Surrogate-model predictions

TaB2 (10-12) (P6/mmm)/TiAl (001) (P4/mmm) was studied in ML-predicted r2SCAN+rVV10, where its ideal work of separation equals 5.54 J/m^2.

Within ML-predicted r2SCAN+rVV10, ScNi2 (110) (Fd-3m)/SrO2 (001) (I4/mmm) (remark: this method failed a lab check: work of separation) is found to have an ideal work of separation of 4.89 J/m^2.

Y2SiO5 (001) (X2 oxyorthosilicate type) with a Zr (0001) overlayer was studied in ML-predicted r2SCAN+rVV10 (remark: this method failed a lab check: a work of adhesion's change between two substrates), where its ideal work of separation equals 1.71 J/m^2.

Within ML-predicted r2SCAN+rVV10, Ba3W2O9 (01-12) (R-3c)/BaZnF4 (010) (Cmc2_1) is found to have an ideal work of separation of 0.66 J/m^2.

TaC (110) (rock salt type) with a Co (0001) overlayer was studied in ML-predicted r2SCAN+rVV10 (remark: this method has passed no lab check, and failed one on pairs that react), where its ideal work of separation equals 4.5 J/m^2.

HfC (110) (rock salt type) with a CuPd (110) overlayer was studied in ML-predicted r2SCAN+rVV10 (remark: this method has passed no lab check, and failed one on pairs that react), where its ideal work of separation equals 4.24 J/m^2.

YNi2 (111) (Fd-3m)/LaNi2 (111) (Fd-3m) was studied in ML-predicted r2SCAN+rVV10, where its ideal work of separation equals 3.39 J/m^2.

Within ML-predicted r2SCAN+rVV10, Ni (110) (Fm-3m)/AgBr (111) (Fm-3m) (remark: this method failed a lab check: work of separation) is found to have an ideal work of separation of 1.65 J/m^2.

Within ML-predicted r2SCAN+rVV10, PbS (100) (Fm-3m)/MgB4 (001) (Pnma) is found to have an ideal work of separation of 1.27 J/m^2.

Pd2Si (10-10) (P-62m)/ZnSnF6 (01-12) (R-3) was studied in ML-predicted r2SCAN+rVV10 (remark: this method failed a lab check: work of separation), where its ideal work of separation equals 0.5 J/m^2.

Within ML-predicted r2SCAN+rVV10, LaMg (110) (Pm-3m)/LaCuO2 (11-20) (R-3m) (remark: this method failed a lab check: work of separation) is found to have an ideal work of separation of 1.39 J/m^2.

CuS (0001) (P6_3/mmc)/MoC (11-20) (P-6m2) was studied in ML-predicted r2SCAN+rVV10, where its ideal work of separation equals 2.86 J/m^2.

TaTe2 (20-1) (C2/m)/Nb3Ge (111) (Pm-3n) was studied in ML-predicted r2SCAN+rVV10, where its ideal work of separation equals 2.14 J/m^2.

Re(0001) on ZnTiO3(0001) (ilmenite structure) was studied in ML-predicted r2SCAN+rVV10 (remark: this method failed a lab check: a work of adhesion's change between two substrates), where its ideal work of separation equals 1.34 J/m^2.

CuAl2 (101) (I4/mcm)/K2HgO2 (001) (I4/mmm) was studied in ML-predicted r2SCAN+rVV10 (remark: this method failed a lab check: work of separation), where its ideal work of separation equals 0.56 J/m^2.

Pmmn Ag3Sn(001) on Pnnm NiSb2(010) was studied in ML-predicted r2SCAN+rVV10, where its ideal work of separation equals 1.22 J/m^2.

Within ML-predicted r2SCAN+rVV10, Y(0001) on B-ended Ta2B(001) (CuAl2 structure) (remark: this method has passed no lab check, and failed one on pairs that react) is found to have an ideal work of separation of 3.49 J/m^2.

Within ML-predicted r2SCAN+rVV10, Fm-3m ScSe(100) on Fd-3m HfMo2(111) is found to have an ideal work of separation of 2.35 J/m^2.

Within ML-predicted r2SCAN+rVV10, Pm-3m NbIr3(110) on Fm-3m YP(100) is found to have an ideal work of separation of 3.28 J/m^2.

Within ML-predicted r2SCAN+rVV10, HfC (100) (Fm-3m)/Ta4N5 (001) (I4/m) is found to have an ideal work of separation of 2.57 J/m^2.

Within ML-predicted r2SCAN+rVV10, TiAl3 (101) (I4/mmm)/HfO2 (110) (Fm-3m) (remark: this method failed a lab check: work of separation) is found to have an ideal work of separation of 2.12 J/m^2.

Within ML-predicted r2SCAN+rVV10, Pm-3m YZn(110) on Fm-3m TiC(100) is found to have an ideal work of separation of 2.56 J/m^2.

Mo5Si3 (110) (I4/mcm)/ZnSb2O6 (100) (P4_2/mnm) was studied in ML-predicted r2SCAN+rVV10 (remark: this method failed a lab check: work of separation), where its ideal work of separation equals 3.36 J/m^2.

In (110) (I4/mmm)/Y2BiO2 (101) (I4/mmm) was studied in ML-predicted r2SCAN+rVV10, where its ideal work of separation equals 0.9 J/m^2.